Machine-learning estimates:

Task: estimate the ML-r2SCAN+rVV10 result for cubic NbRuSb(110) with a tetragonal PbTiO3(210) overlayer, fit 3 (remark: this method failed a lab check).
Answer: work of separation 1.77 J/m²

Q: What does ML-r2SCAN+rVV10 give for rhombohedral Bi2Te3(0001) with a tetragonal Sn(100) overlayer (remark: this method failed a lab check)?
A: The work of separation is 0.40 J/m².

Task: estimate the ML-r2SCAN+rVV10 result for rhombohedral GeSb2Te4(0001) with a tetragonal PbTiO3(100) overlayer (remark: this method failed a lab check).
Answer: work of separation 0.40 J/m²

Task: estimate the ML-r2SCAN+rVV10 result for fcc Rh(111) with a cubic VN(100) overlayer (remark: this method failed a lab check).
Answer: work of separation 2.89 J/m²

Task: estimate the ML-r2SCAN+rVV10 result for Immm Ti3B4(001) on Pnma GdAlO3(100) (remark: this method failed a lab check).
Answer: work of separation 1.91 J/m²

Q: What does ML-r2SCAN+rVV10 give for oP10-CrB4(101) with an antiperovskite K3OI(100) overlayer (remark: this method failed a lab check)?
A: The work of separation is 1.80 J/m².

Task: estimate the ML-r2SCAN+rVV10 result for tetragonal SrMoO4(001) with a tetragonal Th2N2Te(101) overlayer (remark: this method failed a lab check).
Answer: work of separation 0.81 J/m²

Q: What does ML-r2SCAN+rVV10 give for R-3m YOF(0001) on I-42d CuInS2(101) (remark: this method failed a lab check)?
A: The work of separation is 0.34 J/m².